Learned estimates of DFT results for known or invented materials (not first-principles results):

ML-r²SCAN run on CoGe2LaNi [P6_3mc, #186] finished: elastic stiffness constant C13 = 73 GPa
ML-r²SCAN run on ScPd4Au4 [I4/mmm] finished: elastic stiffness constant C13 = 143 GPa